Surrogate-model predictions

Crystal, Space group, Case, Method, "Pair binding energy ((Ti_Hf–vanadium_i)⁻ formed from Ti_Hf⁻ + vanadium_i⁰, positive means attraction) [eV]"
HfO2, Pca21, "Ti on Hf's site next to interstitial vanadium (V, which isn't a vacancy)", surrogate HSE06, 0.68